Surrogate-model predictions for materials that may not exist

Q: What does ML-r²SCAN+rVV10 give for the (130) surface plane of SnNbSe4 (P2/m, #10)?
A: The surface energy is 0.28 J/m2.

Task: estimate the ML-DFT-r2SCAN result for non-crystalline W-P-Ti (14 at.% P and 8 at.% Ti, balance W) (remark: a learned potential made the glass).
Answer: formation energy 0.18 eV/atom

Q: What does ML-DFT-r2SCAN give for the dilute limit of Si doping in β-W?
A: The heat of solution from its element is 0.19 eV.

Task: estimate the ML-DFT-r2SCAN result for Y3Ni deposited on amorphous zirconia (remark: a learned potential made the glass).
Answer: unrelaxed work of separation 4.44 J/m²

Q: What does ML-DFT-HSE06 give for the (100) surface of Ca2LaPO6 (P21/c) (from the bulk band edges)?
A: The ionization potential is 6.52 eV.

Q: What does ML-DFT-r2SCAN give for the (20-23) surface plane of BaAl2Sb2 (P6_3/mmc, #194)?
A: The surface energy is 0.57 J/m2.

Q: What does ML-r²SCAN+rVV10 give for Fm-3m Ir(110) on Pm-3m YbIn(100) (remark: this method failed a lab check)?
A: The work of separation is 4.43 J/m².

Task: estimate the ML-r²SCAN+rVV10 result for CaGe2O5(10-1) covered by TaRu(101) (remark: this method failed a lab check).
Answer: work of separation 2.88 J/m²

Q: What does ML-DFT-r2SCAN give for Mo2NiP3 (P63/mmc)?
A: The bulk modulus is 211 GPa.

Q: What does ML-DFT-r2SCAN give for the (201) surface of Al2TeI4 (P42/n)?
A: The surface energy is 0.10 J/m2.

Task: estimate the ML-DFT-r2SCAN result for a-SiO2/(Yb,C)O_x/a-HfO2 (Yb:C = 75:25 in the interlayer) (remark: a learned potential made the glass; this method failed a lab check; the HfO2 is largely crystalline).
Answer: threshold shift -0.264 V

Q: What does ML-DFT-r2SCAN give for Nb5Ga2Sn2Rh7 (I-4, #82)?
A: The formation energy is -0.56 eV/atom.

Q: What does ML-DFT-HSE06 give for the (10-2) surface of Co(O2)F3 (P2/m) (from the bulk band edges)?
A: The ionization potential is 9.40 eV.

Q: What does ML-r²SCAN+rVV10 give for AlInP2(100) [zincblende (110)] covered by hexagonal molybdenum disulfide (0001) (remark: this method failed a lab check)?
A: The work of separation is 0.24 J/m².

Task: estimate the ML-DFT-r2SCAN result for ZrNb(PO4)3 (R3c, #161).
Answer: electron effective mass 3.8 m_e

Q: What does ML-HSE06 + spin-orbit coupling give for the Hg0.6875Cd0.3125Te/CdSe0.125Te0.875 interface (substrate: InSb(110)) (remark: this method failed a lab check)?
A: The hole barrier from the first layer into the second is 0.37 eV.